Surrogate-model predictions (not first-principles results):

With ML-r2SCAN+rVV10 with HSE06 band edges, we obtain for the Bi_i defect in Bi2NiFeHf2 (space group I-42d, no. 122) (in the growth environment that most promotes this defect) (remark: further charges may be stable) a formation energy with the Fermi level at midgap of 4.88 eV. Calculations on the H_i defect in WO8V2 (space group C2/m, no. 12) (in the growth environment that most promotes this defect) with ML-r2SCAN+rVV10 with HSE06 band edges (remark: further charges may be stable) yield a formation energy with the Fermi level at midgap of -0.89 eV. Calculations on C on S's site in AgGaTeS (space group Cc) with an ML model of the study of a defect (r2SCAN+rVV10, against HSE06's band edges) (remark: further charges may be stable) yield a defect formation energy at mid-gap under the most favorable growth conditions of 3.33 eV. Calculations on interstitial Al in La2AlP3 (space group C2/c) (in the growth that favours it most) with ML-r2SCAN+rVV10 with HSE06 band edges (remark: further charges may be stable) yield a formation energy with the Fermi level at midgap of 1.07 eV. With ML-r2SCAN with HSE06 band edges, we obtain for the Ti_Sn defect in SnBiSbO6 (space group P-31c, no. 163) (in the growth environment that most promotes this defect) (remark: further charges may be stable) a formation energy with the Fermi level at midgap of 0.15 eV. With ML-r2SCAN with HSE06 band edges, we obtain for the Va_O defect in Sc4GeO8 (space group Cc, no. 9) (in the growth environment that most promotes this defect) (remark: further charges may be stable) a formation energy with the Fermi level at midgap of 1.85 eV. Calculations on interstitial Ag in Ag2HgGeSSe3 (space group Cm) with an ML model of the study of a defect (r2SCAN+rVV10, against HSE06's band edges) (remark: further charges may be stable) yield a defect formation energy at mid-gap under the most favorable growth conditions of 0.36 eV. Calculations on the Si_V defect in VCuO3 (space group R-3, no. 148) with an ML model of the study of a defect (r2SCAN, against HSE06's band edges) (remark: further charges may be stable) yield a defect formation energy at mid-gap under the most favorable growth conditions of 1.58 eV.